1. CdPbO3 (110) in Pm-3m: ML-RPBE RPBE-calculated nitrogen adsorption energy ΔE_N* 2.4 eV